Machine-learned estimates follow: all values approximate what the named method would give, and none is a calculation or measurement. Some random noise has been added.

The ML-predicted r2SCAN+rVV10 relaxed separation work for spinel-type MgGa2O4(001) coated with Ru(0001), with 3.6e14 B atoms per square centimetre at the boundary (remark: this method failed a lab check: a work of adhesion's change between two substrates) is about 1.77 J/m².
Density functional theory with ML-predicted r2SCAN+rVV10 puts the work of separation after relaxation for the Ni(111)-on-rutile-type RuO2(110) interface carrying S at an areal density of 3.8 nm^-2 (remark: this method has passed no lab check, and failed one on pairs that react) at 1.7 J/m2.
Here the binding energy (cost of moving the two defects far apart, all species neutral) for the nearest-neighbour configuration of a single Cr atom replacing Ge and F substituting for Si in SiGe is given by ML-predicted HSE06 as 2.32 eV.
Note on Ti(0001) on orthorhombic perovskite-type LaScO3(010) with 8.2e14 S atoms per square centimetre trapped beneath the film (remark: not checked against measurements): interfacial work of separation (both surfaces relaxed, impurity retained by the one that binds it more strongly) with ML-predicted r2SCAN is 1.37 J/m2.
